A fitted model's guesses for possibly hypothetical materials

Formula & Symmetry & Theory & Adsorption energy of S by HSE06 [eV] \\
\hline
CoMn₉Ge₄(010) & I222, orthorhombic & an ML model of the study of adsorption in HSE06 (starting from r2SCAN+rVV10's structures) & -2.08 \\